Estimated by a model fitted to DFT

Compound	Method	Remark	Work of separation [J/m²]
BaPd(010)/Sc4C3(100)	ML-predicted r2SCAN+rVV10	this method failed a lab check: work of separation	1
TaAs2(10-1)/CaBr2(010)	ML-predicted r2SCAN+rVV10	this method failed a lab check: work of separation	0.4